Machine-learning estimates, not calculations

- α-quartz SiO2, Mg on Si's site next to interstitial C: ML-estimated HSE06 (remark: shallow levels aren't counted) transition level above valence band (+2/+1) 0.99 eV
- SiGe, ordered as zinc blende (the real alloy is random), Zn_Ge-Ni_i pair: ML-HSE06 (remark: shallow levels aren't counted) transition level for -1/-2 relative to the VBM 0.81 eV